ML-HSE06, on the structure from r2SCAN predicts that La2AlWN5 (P1) has an electronic permittivity in HSE06 of 6.59.

ML-r2SCAN gives Li2TeO4 (P4/mmm) an electronic permittivity by r2SCAN of 3.37.

ML-r2SCAN and r2SCAN+rVV10 predicts that TlV5Se8 (Cm) has an electronic permittivity of 14.6.

ML-HSE06, on the structure from r2SCAN predicts that AuGaS2 (Pc) has an electronic permittivity of 6.03.